Estimates from a network trained on simulations for known or invented materials.

| formula | symmetry | system | functional | remark | result |
|---|---|---|---|---|---|
| Y5Al3SiC2N4 | P4/mbm | Al migration by the interstitial mechanism, path: the easiest | ML-r2SCAN on a learned potential's paths | - | migration energy barrier 0.83 eV |
| cubic PbTe(110)/rhombohedral Ba$_2$BiSbO$_6$(0001) junction | - | - | ML-r2SCAN+rVV10 with HSE06 band edges | - | VBO (PbTe relative to Ba$_2$BiSbO$_6$) 0.88 eV |
| glassy B$_{0.54}$Al$_{0.3}$Sr$_{0.16}$O$_{1.42}$ | - | - | ML-r2SCAN+rVV10 | a learned potential made the glass | energy of formation from the elements -2.91 eV atom⁻¹ |
| glassy Si$_{0.42}$La$_{0.36}$Y$_{0.22}$O$_{1.71}$ | - | - | ML-r2SCAN+rVV10 | a learned potential made the glass | modulus of elasticity 84 GPa |
| CsRbZnF$_4$ (10$\bar{1}$) | P2/c, monoclinic | from the bulk band edges | ML-DFT-r2SCAN | - | ionization energy 6.37 eV |
| copper(II) tantalate | Pbcn, orthorhombic | neutral O vacancy, O-rich | ML-DFT-r2SCAN | - | formation energy E$_f$ 3.92 eV |
| RbCs$_2$P | Fm$\bar{3}$m, cubic | - | ML-r2SCAN+rVV10 | - | effective mass (holes) 0.94 m_0 |
| D022 NbGa$_3$(001)/cubic MgAl$_2$O$_4$(110) interface | - | - | ML-r2SCAN+rVV10 with HSE06 band edges | this method failed a lab check | electron Schottky barrier 3.17 eV |